Output of a DFT surrogate for real and hypothetical materials

[ML-r²SCAN] RuBiTi6Ba (P-62m, no. 189): predicted band gap = 0.00 eV
[an ML model of the study of adsorption in HSE06+D4 (starting from r2SCAN's structures)] Ga3Te4(10-11) (R-3, no. 148): adsorption energy of OH by HSE06+D4 = 0.19 eV
[ML-r²SCAN] Cu2Si2As2SeS (C2, no. 5): electronic permittivity by r2SCAN = 11.0
[ML-r2SCAN+rVV10] In(101)–Mo-terminated SrMoO3(001) interface (remark: this method failed a lab check): work of separation = 1.15 J/m²
[ML-r2SCAN+rVV10] Mg(OH)Cl (P63mc): shear modulus = 24.7 GPa
[ML-r²SCAN] NdCsO2 (P63/mmc, no. 194): static dielectric constant = 18.7
[ML-r²SCAN] Bi5GdBa2O13 (R3, no. 146): predicted band gap = 0.92 eV
[ML-r²SCAN] silicon boron aluminum oxide glass (Si0.62B0.2Al0.18O1.81) (remark: a learned potential made the glass): static dielectric constant = 4.12
[ML-r2SCAN+rVV10] monolayer GaSe in contact with Td-MoTe2: unrelaxed work of separation = 0.23 J/m²
[ML-r²SCAN] Ge7ZrO16 (I-4m2, no. 119): electronic permittivity = 3.18
[ML-r2SCAN+rVV10 with HSE06 band edges] KBr(100)/ZnGa2O4(111) heterojunction: valence offset (film less substrate) = -0.38 eV
[ML-r²SCAN] amorphous SiO2/HfO2 with a mixed-oxide dipole layer (75% Be, 25% Pm) (remark: a learned potential made the glass; this method failed a lab check; the HfO2 is largely crystalline): threshold shift = -0.128 V
[ML-r2SCAN with HSE06 band edges] La3AgSiS7 (P63), Mg on La's site, in the growth that favours it most (remark: further charges may be stable): formation energy with Fermi level in mid gap = 0.93 eV
[ML-r²SCAN] TiN/Si(111) stack, with Mo segregated at the interface: interface energy = 1.50 J/m²
[ML-RPBE] SnIn2Te(110) (I-42d, no. 122): adsorption energy of S by RPBE = -0.09 eV
[ML-r²SCAN] Ba2CeSnO6 (Fm-3m), at 300 K: isotopically pure lattice thermal conductivity = 4.4 W/(m K)
[ML-r2SCAN+rVV10 with HSE06 band edges] GaP(100) covered by Ta2Se3(10-1), fit 2 (remark: this method failed a lab check): electron barrier = 1.66 eV
[ML-r2SCAN+rVV10 with HSE06 band edges] cubic ZnS(100) covered by ScGe2(010) (remark: this method failed a lab check): electron barrier = 1.29 eV
[ML-r²SCAN] AuPdNb2(101) (P4/mmm, no. 123): adsorption energy of OOH by r2SCAN = 2.05 eV
[ML-r²SCAN] Si0.291N0.709:H glass (21 at.% H, 2.031 g/cc) (remark: a learned potential made the glass): static dielectric constant = 5.59
[ML-r²SCAN] Ti2Ca2N3(100) (C2/m, no. 12): surface energy = 1.32 J/m2
[ML-r²SCAN] amorphous Mo92W8 (remark: a learned potential made the glass; the modulus is about 15% above a fully relaxed glass's): Young's modulus = 174 GPa
[ML-DD-RSH-CAM] Ba8Ga10O41B12 (P-1, no. 2), V_O (remark: further charges may be stable): transition level above valence band (0/-1) = 7.44 eV
[ML-GGA-PBEsol] Co8ThBP2 (I4/mmm, no. 139): resistivity at 300 K = 38.6 μΩ cm
[ML-r2SCAN+U] Cr2FeTiO7 (P1, no. 1): formation energy = -2.34 eV/atom
[ML-r2SCAN with HSE06 band edges] titanium cobalt antimonide (F-43m, no. 216), Se_Sb (remark: further charges may be stable): transition level above valence band (+1/0) = 1.40 eV
[ML-r²SCAN] Pd8In11ScCe2 (Cmce, no. 64): predicted band gap = 0.00 eV
[ML-r2SCAN+U] CaP4O12 (C2/c, no. 15): hole mass = 11.8 m_e
[ML-HSE06] Ti8SrZn7O24 (I4mm, no. 107): electronic permittivity = 4.64
[an ML model of a dielectric-dependent hybrid with spin–orbit coupling] β-Al0.75Ga1.25O3/β-Al0.5In0.25Ga1.25O3 on β-Al1.25In0.5Ga0.25O3(−201) (remark: this method failed a lab check): electron barrier from the first layer into the second = -0.26 eV
[ML-r²SCAN] Au9FeZr2 (P4/mmm, no. 123): predicted band gap = 0.00 eV
[ML-r2SCAN with HSE06's shift] tin phosphorus oxide glass (Sn0.61P0.39O2.195) (remark: a learned potential made the glass; this method failed a lab check): predicted Tauc gap = 3.41 eV